Within ML-HSE06+SOC, the GaAs–Si₀.₆₂₅Ge₀.₃₇₅ heterointerface, strained to AlAs (110) (remark: this method failed a lab check) is found to have a ΔE_v (GaAs relative to Si₀.₆₂₅Ge₀.₃₇₅) of -0.17 eV.
the In₀.₄₃₇₅Al₀.₅₆₂₅As–In₀.₄₃₇₅Ga₀.₅₆₂₅As₀.₄₃₇₅P₀.₅₆₂₅ heterointerface, strained to ZnSe (001) was studied in ML-HSE06+SOC (remark: this method failed a lab check), where its ΔE_v (In₀.₄₃₇₅Al₀.₅₆₂₅As relative to In₀.₄₃₇₅Ga₀.₅₆₂₅As₀.₄₃₇₅P₀.₅₆₂₅) equals 0.01 eV.
Within ML-HSE06+SOC, the In₀.₆₂₅Ga₀.₃₇₅As₀.₃₇₅P₀.₆₂₅–Al₀.₈₇₅Ga₀.₁₂₅As₀.₁₈₇₅P₀.₈₁₂₅ heterointerface, strained to GaAs (110) (remark: this method failed a lab check) is found to have a ΔE_v (In₀.₆₂₅Ga₀.₃₇₅As₀.₃₇₅P₀.₆₂₅ relative to Al₀.₈₇₅Ga₀.₁₂₅As₀.₁₈₇₅P₀.₈₁₂₅) of 0.64 eV.
the InAs–In₀.₂₅Al₀.₀₆₂₅Ga₀.₆₈₇₅P heterointerface, strained to Hg₀.₂₅Mg₀.₇₅Se (001) was studied in ML-HSE06+SOC (remark: this method failed a lab check), where its ΔE_v (InAs relative to In₀.₂₅Al₀.₀₆₂₅Ga₀.₆₈₇₅P) equals 0.24 eV.
Within ML-HSE06+SOC, GaAs0.8125P0.1875/GaAs0.125P0.875 on GaSb(001) (remark: this method failed a lab check) is found to have a ΔE_v (GaAs₀.₈₁₂₅P₀.₁₈₇₅ relative to GaAs₀.₁₂₅P₀.₈₇₅) of 0.12 eV.
the In₀.₁₈₇₅Al₀.₁₂₅Ga₀.₆₈₇₅As₀.₇₅P₀.₂₅–In₀.₄₃₇₅Al₀.₀₆₂₅Ga₀.₅As₀.₈₇₅Sb₀.₁₂₅ heterointerface, strained to Al₀.₈₁₂₅Ga₀.₁₈₇₅As (110) was studied in ML-HSE06+SOC (remark: this method failed a lab check), where its ΔE_v (In₀.₁₈₇₅Al₀.₁₂₅Ga₀.₆₈₇₅As₀.₇₅P₀.₂₅ relative to In₀.₄₃₇₅Al₀.₀₆₂₅Ga₀.₅As₀.₈₇₅Sb₀.₁₂₅) equals -0.52 eV.
the Zn₀.₈₇₅Mg₀.₁₂₅Se–Al₀.₈₁₂₅Ga₀.₁₈₇₅As₀.₆₂₅Sb₀.₃₇₅ heterointerface, strained to GaAs (001) was studied in ML-HSE06+SOC (remark: this method failed a lab check), where its ΔE_v (Zn₀.₈₇₅Mg₀.₁₂₅Se relative to Al₀.₈₁₂₅Ga₀.₁₈₇₅As₀.₆₂₅Sb₀.₃₇₅) equals -1.34 eV.
Within ML-HSE06+SOC, the Cd₀.₄₃₇₅Mg₀.₅₆₂₅S₀.₉₃₇₅Se₀.₀₆₂₅–In₀.₆₂₅Al₀.₃₇₅P heterointerface, strained to In₀.₃₇₅Ga₀.₆₂₅P (001) (remark: this method failed a lab check) is found to have a ΔE_v (Cd₀.₄₃₇₅Mg₀.₅₆₂₅S₀.₉₃₇₅Se₀.₀₆₂₅ relative to In₀.₆₂₅Al₀.₃₇₅P) of -1.27 eV.
Within ML-HSE06+SOC, the In₀.₁₂₅Ga₀.₈₇₅Sb–In₀.₀₆₂₅Al₀.₉₃₇₅As heterointerface, strained to GaSb (001) (remark: this method failed a lab check) is found to have a ΔE_v (In₀.₁₂₅Ga₀.₈₇₅Sb relative to In₀.₀₆₂₅Al₀.₉₃₇₅As) of 0.85 eV.
Within ML-HSE06+SOC, the Cd₀.₀₆₂₅Mg₀.₉₃₇₅S–MgS₀.₈₁₂₅Se₀.₁₈₇₅ heterointerface, strained to Hg₀.₅₆₂₅Zn₀.₄₃₇₅S₀.₅Se₀.₅ (110) (remark: this method failed a lab check) is found to have a ΔE_v (Cd₀.₀₆₂₅Mg₀.₉₃₇₅S relative to MgS₀.₈₁₂₅Se₀.₁₈₇₅) of -0.19 eV.
Within ML-HSE06+SOC, the ZnTe–In₀.₆₂₅Ga₀.₃₇₅As heterointerface, strained to InP (001) (remark: this method failed a lab check) is found to have a ΔE_v (ZnTe relative to In₀.₆₂₅Ga₀.₃₇₅As) of 0.08 eV.
Within ML-HSE06+SOC, In0.5625Ga0.4375As/In0.125Ga0.875As0.4375Sb0.5625 on InAs(001) (remark: this method failed a lab check) is found to have a ΔE_v (In₀.₅₆₂₅Ga₀.₄₃₇₅As relative to In₀.₁₂₅Ga₀.₈₇₅As₀.₄₃₇₅Sb₀.₅₆₂₅) of -0.31 eV.
Within ML-HSE06+SOC, the In₀.₆₈₇₅Al₀.₃₁₂₅P–GaP₀.₄₃₇₅Sb₀.₅₆₂₅ heterointerface, strained to InP (001) (remark: this method failed a lab check) is found to have a ΔE_v (In₀.₆₈₇₅Al₀.₃₁₂₅P relative to GaP₀.₄₃₇₅Sb₀.₅₆₂₅) of -0.82 eV.
the Hg₀.₃₁₂₅Cd₀.₆₈₇₅S–AlAs₀.₇₅Sb₀.₂₅ heterointerface, strained to GaSb (110) was studied in ML-HSE06+SOC (remark: this method failed a lab check), where its ΔE_v (Hg₀.₃₁₂₅Cd₀.₆₈₇₅S relative to AlAs₀.₇₅Sb₀.₂₅) equals -1.01 eV.
Within ML-HSE06+SOC, the In₀.₀₆₂₅Ga₀.₉₃₇₅Sb–In₀.₅Al₀.₅As₀.₅₆₂₅Sb₀.₄₃₇₅ heterointerface, strained to InAs (001) (remark: this method failed a lab check) is found to have a ΔE_v (In₀.₀₆₂₅Ga₀.₉₃₇₅Sb relative to In₀.₅Al₀.₅As₀.₅₆₂₅Sb₀.₄₃₇₅) of 0.56 eV.
Within ML-HSE06+SOC, the In₀.₆₈₇₅Ga₀.₃₁₂₅As₀.₅₆₂₅P₀.₄₃₇₅–In₀.₁₈₇₅Al₀.₈₁₂₅As₀.₁₈₇₅Sb₀.₈₁₂₅ heterointerface, strained to In₀.₅Al₀.₅As (001) (remark: this method failed a lab check) is found to have a ΔE_v (In₀.₆₈₇₅Ga₀.₃₁₂₅As₀.₅₆₂₅P₀.₄₃₇₅ relative to In₀.₁₈₇₅Al₀.₈₁₂₅As₀.₁₈₇₅Sb₀.₈₁₂₅) of -0.62 eV.
Within ML-HSE06+SOC, the GaAs–Al₀.₈₇₅Ga₀.₁₂₅As₀.₈₁₂₅Sb₀.₁₈₇₅ heterointerface, strained to GaSb (001) (remark: this method failed a lab check) is found to have a ΔE_v (GaAs relative to Al₀.₈₇₅Ga₀.₁₂₅As₀.₈₁₂₅Sb₀.₁₈₇₅) of 0.35 eV.
Within ML-HSE06+SOC, the InAs₀.₉₃₇₅Sb₀.₀₆₂₅–Al₀.₁₈₇₅Ga₀.₈₁₂₅Sb heterointerface, strained to GaSb (001) (remark: this method failed a lab check) is found to have a ΔE_v (InAs₀.₉₃₇₅Sb₀.₀₆₂₅ relative to Al₀.₁₈₇₅Ga₀.₈₁₂₅Sb) of -0.43 eV.
Within ML-HSE06+SOC, the Al₀.₀₆₂₅Ga₀.₉₃₇₅Sb–In₀.₈₇₅Ga₀.₁₂₅As₀.₅Sb₀.₅ heterointerface, strained to Al₀.₀₆₂₅Ga₀.₉₃₇₅Sb (001) (remark: this method failed a lab check) is found to have a ΔE_v (Al₀.₀₆₂₅Ga₀.₉₃₇₅Sb relative to In₀.₈₇₅Ga₀.₁₂₅As₀.₅Sb₀.₅) of 0.11 eV.
Within ML-HSE06+SOC, In0.3125Ga0.6875P/AlAs0.3125P0.6875 on In0.1875Al0.8125As(001) (remark: this method failed a lab check) is found to have a ΔE_v (In₀.₃₁₂₅Ga₀.₆₈₇₅P relative to AlAs₀.₃₁₂₅P₀.₆₈₇₅) of 0.35 eV.
Within ML-HSE06+SOC, the In₀.₀₆₂₅Ga₀.₉₃₇₅As–In₀.₇₅Al₀.₂₅P heterointerface, strained to GaAs (001) (remark: this method failed a lab check) is found to have a ΔE_v (In₀.₀₆₂₅Ga₀.₉₃₇₅As relative to In₀.₇₅Al₀.₂₅P) of 0.53 eV.
Hg0.125Zn0.875Se0.9375Te0.0625/AlAs0.6875P0.0625Sb0.25 on GaAs(001) was studied in ML-HSE06+SOC (remark: this method failed a lab check), where its ΔE_v (Hg₀.₁₂₅Zn₀.₈₇₅Se₀.₉₃₇₅Te₀.₀₆₂₅ relative to AlAs₀.₆₈₇₅P₀.₀₆₂₅Sb₀.₂₅) equals -0.63 eV.
Within ML-HSE06+SOC, the Al₀.₀₆₂₅Ga₀.₉₃₇₅As–MgS heterointerface, strained to GaAs₀.₉₃₇₅P₀.₀₆₂₅ (001) (remark: this method failed a lab check) is found to have a ΔE_v (Al₀.₀₆₂₅Ga₀.₉₃₇₅As relative to MgS) of 2.50 eV.
the GaSb–AlAs₀.₂₅Sb₀.₇₅ heterointerface, strained to InAs₀.₆₂₅Sb₀.₃₇₅ (001) was studied in ML-HSE06+SOC (remark: this method failed a lab check), where its ΔE_v (GaSb relative to AlAs₀.₂₅Sb₀.₇₅) equals 0.50 eV.